# Values estimated by a neural network for materials that may not exist

| compound | space group | theory | lowest Drude plasma frequency [eV] |
|---|---|---|---|
| ordered Zr3In0.75Ga0.25 | P4/mmm, tetragonal | ML-r²SCAN | 3.1 |
| Ir3RhBa2Sb4 | P-4m2, tetragonal | ML-r²SCAN | 1.7 |
| Ga5Ir2Ba2 | P4/mmm, tetragonal | ML-r²SCAN | 2.1 |
| Ir4ZrNi3 | R-3, rhombohedral | ML-r²SCAN | 2.8 |